ML-r2SCAN+rVV10 gives a tetragonal InGaAs<sub>2</sub>(100) [zincblende (110)]/rhombohedral CaCN<sub>2</sub>(01-12) junction (remark: this method failed a lab check) a work of interfacial separation of 0.6 J/m^2.
ML-r²SCAN predicts that the (11-23) surface of BiTiRuO6 (P312) has a valence band maximum below the vacuum level of 6.2 eV.
ML-HSE06+D3 gives P2Se2S (R-3m) an electronic dielectric constant of 25.
ML-r²SCAN predicts that a PdGa<sub>5</sub> contact to Si(111) has an energy per unit interface area of 0.5 J/m^2.
ML-HSE06 gives CdC<sub>5</sub>ONH<sub>5</sub>Cl<sub>2</sub> (C2/c) an electronic dielectric constant of 3.0.
ML-r2SCAN+rVV10 with HSE06 band edges predicts that P21/c MoO2(10-1) on P212121 BaGeO3(001) (remark: this method failed a lab check) has an n-type Schottky barrier height of 1.7 eV.
ML-r²SCAN gives amorphous Ta63Al31Ti6 oxide (remark: a learned potential made the glass) a static dielectric constant of 14.
ML-r2SCAN+rVV10 gives a-ZrSnYON (20.2 at.% Zr, 11.2 at.% Sn, 4.7 at.% Y, 51.7 at.% O and 12.1 at.% N) (remark: a learned potential made the glass) a gravimetric density of 5.8 g/cc.
ML-HSE06 with spin–orbit coupling predicts that the Si<sub>0.46875</sub>Ge<sub>0.40625</sub>Sn<sub>0.125</sub>–Si heterointerface on Ge(110) (remark: this method failed a lab check) has a VBO (Si<sub>0.46875</sub>Ge<sub>0.40625</sub>Sn<sub>0.125</sub> − Si) of 0.4 eV.
ML-r²SCAN predicts that a-SiBON (24.9 at.% Si, 14.7 at.% B, 37.4 at.% O and 23 at.% N) (remark: a learned potential made the glass) has a static dielectric constant of 4.8.
ML-r2SCAN with HSE06 band edges gives Sr on Ca's site in Ca3AlN3 (P21/c) (in the growth that favours it most) (remark: further charges may be stable) a formation energy ΔE<sub>f</sub> with the Fermi level at the center of the bandgap of 0.4 eV.
ML-r²SCAN predicts that Mg<sub>2</sub>Ni<sub>2</sub>Sn (Fm-3m) has a plasma energy of 5.3 eV.